Machine-learning estimates, not calculations

According to ML-r²SCAN, V$_{\mathrm{C}}$-mediated As$_{\mathrm{C}}$ diffusion in 3C-SiC (neutral charge state) has a migration barrier of 4.53 eV.